Formula; Case; Theory; Remark; E(0/−) - E_VBM [eV]
chalcopyrite Ga0.5Al0.5N; substitutional Fe on the Ga site; ML-r²SCAN with HSE06 band edges; further charges may be stable; 3.5